silver niobium oxide Ag2NbO3 (P4/mmm, #123) | ML-r²SCAN | interband part of Im ε(ω) at a photon energy of 1 eV: 2.01
zinc beryllium selenide ZnBe2Se3 (Fdd2, #43), Zn antisite on the Se site (Zn(Se)), at the allowed chemical potentials that minimize its formation energy | ML-r²SCAN with HSE06 band edges (remark: further charges may be stable) | E_f(q = -1, EF = E_VBM): 5.96 eV
intermetallic Sr2Rh2Ga (C2/c, #15) | ML-r²SCAN | ρ: 6.55 g/cm^3
MgGa3Si3Ni3Ir3 (I4mm, #107) | ML-r²SCAN | real permittivity ε′ at 633 nm: 1.3
intermetallic CeMgInAg2 (I-4m2, #119) | ML-r²SCAN | electronic density of states N(EF) with SO coupling: 0.74 per eV per atom
barium neptunium manganese selenide BaNpMn2Se5 (P4/mmm, #123) | ML-r²SCAN+rVV10 | hyperbolic window width: 0.289 eV
rubidium silver antimonide RbAg2Sb (Pmmn, #59) | ML-r²SCAN+rVV10 shifted to the HSE06 gap | refractive index n (λ → ∞): 3.04
Sc2GeVO6 (R3, #146) | ML-r²SCAN+U | mean atomic volume: 10.8 Å³/atom
TaTi5Ge3C3 (Cmm2, #35) | ML-r²SCAN | AU: 0.161
Nb3FeC2Sn2 (P3m1, #156) | ML-r²SCAN | ρ: 8.08 g/cm^3
intermetallic Y4Al3Ir3 (C2, #5) | ML-r²SCAN | hyperbolic window width: 0.000 eV
TlSnCl2F (P2_1/m, #11) | ML-r²SCAN+rVV10 shifted to the HSE06 gap | double refraction for 589 nm light: 0.203